Estimated by a model fitted to DFT

Formula; Method; Remark; Interfacial work of separation [J m-2]
orthorhombic Ba2ZnBi2 (010)/β-TeO3 (01-12) stack; estimated r2SCAN+rVV10; -; 2.66
Fm-3m Ar(111) on Fm-3m K2O(111); estimated r2SCAN+rVV10; -; 0.11
orthorhombic Ta5B6 (010)/Heusler Co2FeSi (110) stack; estimated r2SCAN+rVV10; -; 5.61
CsCl-type LiTl (100)/monoclinic Ag2SiS3 (001) stack; estimated r2SCAN+rVV10; this method failed a lab check: work of separation; 1.14
fcc Pt (100)/trigonal TiTe2 (0001) stack; estimated r2SCAN+rVV10; -; 1.75